Estimates from a network trained on simulations for possibly hypothetical materials:

At the ML-DFT-r2SCAN level, BiSr₃BaO₆ (space group P-1) shows a highest phonon frequency ω_max of 529 cm⁻¹.
At the ML-DFT-r2SCAN level, ordered Ca₄As₀.₅P₂.₅ (space group I-4) (remark: probably metallic, and in good metals electrons carry most of the heat) shows a minimum lattice thermal conductivity of 0.802 W/(m K).
According to ML-DFT-r2SCAN, Co₅Fe₃Sc₂Te₁₀O₅ (space group I4/mmm) has a ΔH_f (incl. SOC) of -0.74 eV atom⁻¹.
According to ML-DFT-r2SCAN, Bi₂LaO₄Br (space group P4/mmm) has a m_e* (DOS) of 0.29 m_e.
At the ML-DFT-r2SCAN level, BeZnSi₂N₄ (space group I-4) shows a longitudinal piezoelectric e constant maximised over direction of 0.19 C m⁻².
According to ML-r²SCAN+U and HSE06, Ru₂Se₃O₁₂ (space group P2₁/c) has an ω_LO,max of 944 cm⁻¹.
According to ML-r²SCAN + SOC, YGeBO5 (space group C2/c) has a valence-band spin-splitting energy of 0.00 meV.
According to ML-DFT-r2SCAN, MoCu₃In₃Ca₅ (space group Cm) has a CIELAB lightness L* of 81.1.
At the ML-r²SCAN+rVV10 level, Bi₄P₆S₁₈ (space group P2₁/c) (T = 300 K) shows an upper cut-off frequency enclosing 50% of the integrated spectral thermal conductivity κ(ω) of 21.5 cm⁻¹.
At the ML-DFT-r2SCAN level, Pd₂MnSr (space group Pnma) shows a bare intraband plasma frequency ħω_p of 2.78 eV.
At the ML-r²SCAN+rVV10 shifted to the HSE06 gap level, C₃Li₆Br₂O (space group I4₁/a) shows an ordinary index n_o at 589 nm (E ⊥ c) of 1.91.
According to ML-r²SCAN+U shifted to the HSE06 gap, Mn3V2O8 (space group Cmc21) has a direct optical absorption coefficient α at λ = 589 nm of 0.0 per μm.